# Approximate values from a learned model for real and hypothetical materials

monoclinic CaGa2MoO6 (C2/c, no. 15) / ML-HSE06 / predicted energy gap: 2.02 eV
AlInP2(001) (P-4m2) [zincblende (100)] on a Mg(0001) (P63/mmc) substrate / ML-r2SCAN+rVV10 (remark: this method failed a lab check) / work per unit area to separate the interface into two free surfaces: 1.15 J/m^2
Ti2N(111)–Co(0001) interface / ML-r2SCAN+rVV10 (remark: this method failed a lab check) / reversible work per unit area to separate the interface into two free surfaces: 3.45 J/m^2
Nb3Ir/GaN(10-10) stack / ML-r2SCAN with HSE06 band edges (remark: this method failed a lab check) / n-type Schottky barrier height: 0.84 eV